# Learned estimates of DFT results for known or invented materials (not calculations)

[ML-r2SCAN+rVV10] CoAl(100) [Pm-3m]/MgO(100) [Fm-3m] (remark: this method failed a lab check): work of separation = 1.6 J/m²
[ML-r2SCAN+rVV10] non-crystalline Se72Sb18Ge10 (remark: a learned potential made the glass): formation energy = -0.1 eV/atom
[ML-r2SCAN] Y5Mn4B5Ir5Pt6 [P222]: bulk modulus = 178 GPa
[ML-r2SCAN+rVV10] amorphous Hf79Si15Nb6 oxide (remark: a learned potential made the glass): Young's modulus = 130 GPa